Learned estimates of DFT results for real and hypothetical materials (not simulated directly).

Crystal & Symmetry & Functional & Opaque-surface solar absorptance α$_{sol}$ [%] \\
\hline
intermetallic Mg$_2$AgAl$_9$ & No. 123 & ML-r²SCAN & 12 \\